* SrLu2Ge2O8 (P21/c): ML-DFT (r2SCAN) wavenumber ν̃ of the most intense IR line 679 cm⁻¹
* GaGeMoO6 (P42nm): ML-r2SCAN+U and HSE06 wavenumber ν̃ of the most intense IR line 399 cm⁻¹
* Sr3In2As4 (Pnnm): ML-r2SCAN+rVV10 and r2SCAN wavenumber ν̃ of the most intense IR line 162 cm⁻¹
* Li18Ta17ReO36 (Cm): ML-DFT (r2SCAN) wavenumber ν̃ of the most intense IR line 434 cm⁻¹
* Rb8SnGe2IrSe12 (P3121): ML-r2SCAN+rVV10 and r2SCAN wavenumber ν̃ of the most intense IR line 254 cm⁻¹
* Ba3Ca3(TeO6)(PO4)2 (P321): ML-DFT (r2SCAN) wavenumber ν̃ of the most intense IR line 960 cm⁻¹
* SiAg2Au2Se10 (Pca21): ML-r2SCAN+rVV10 and r2SCAN wavenumber ν̃ of the most intense IR line 375 cm⁻¹
* Pb3Fe3(WO6)(PO4)2 (Imm2): ML-r2SCAN+U and HSE06 wavenumber ν̃ of the most intense IR line 934 cm⁻¹
* SrCoSbO5 (C2/c): ML-r2SCAN+U and HSE06 wavenumber ν̃ of the most intense IR line 585 cm⁻¹
* Cd3SnGe2As3P3 (P1): ML-DFT (r2SCAN) wavenumber ν̃ of the most intense IR line 324 cm⁻¹
* Cs3In9B4F24 (R3m): ML-DFT (r2SCAN) wavenumber ν̃ of the most intense IR line 1147 cm⁻¹
* Tl2AsF5 (Cmcm): ML-r2SCAN+rVV10 and r2SCAN wavenumber ν̃ of the most intense IR line 376 cm⁻¹
* C14H14BrNO5 (P21): ML-DFT (r2SCAN) wavenumber ν̃ of the most intense IR line 2079 cm⁻¹
* SrLa2ZrO6 (R3): ML-DFT (r2SCAN) wavenumber ν̃ of the most intense IR line 291 cm⁻¹
* RaCa4Te5 (I4/mmm): ML-r2SCAN+rVV10 and r2SCAN wavenumber ν̃ of the most intense IR line 140 cm⁻¹
* Ag2NiInCl7 (Imma): ML-r2SCAN+U and HSE06 wavenumber ν̃ of the most intense IR line 242 cm⁻¹